Output of a DFT surrogate

formula; space group; case; theory; remark; result
BaZn(CO3)F2; P63/m; at 300 K; ML-DFT-r2SCAN; -; phonon thermal conductivity of the isotopically pure crystal 1.9 W/m-K
Ba3Zr3FeNi4Ge4; No. 119; (1 1 6)-oriented surface; ML-DFT-r2SCAN; -; surface energy 1.0 J/m²
RbLi2CuSe2; No. 81; -; ML-DFT-HSE06; -; predicted electronic band gap 2.4 eV
LaAuO2; No. 166; (10-11)-oriented surface; ML-DFT-r2SCAN; -; surface energy 0.8 J/m²
Ag2ZnSiTe4; I-4; -; ML-r2SCAN and HSE06; -; clamped-ion dielectric permittivity ε(∞) 8
HfSn2GeO8; No. 121; -; ML-DFT-r2SCAN; -; r2SCAN electronic dielectric constant 4.2
a-Si₂₁.₆Sc₁₆.₃O₅₀.₉N₁₁.₂; -; -; ML-DFT-r2SCAN; a learned potential made the glass; ΔE_f -2.9 eV/atom
Ge43Te45Se12 glass; -; -; ML-r2SCAN+rVV10; a learned potential made the glass; density 5.3 g/cm3
Ta2PtS6 (2L); -; -; ML-r2SCAN+rVV10; this method failed a lab check; interlayer separation energy 0.34 J/m²
CaLaNiTaO6; No. 4; -; ML-r2SCAN+U; -; average electron effective mass 9 m₀
LiCu2VS4; No. 111; -; ML-DFT-r2SCAN; -; hole effective mass 1.1 m₀
BaYON; Pca21; (100) surface; an ML model of the study of adsorption in HSE06 (starting from r2SCAN's structures); -; E_ads(H) from HSE06 -0.7 eV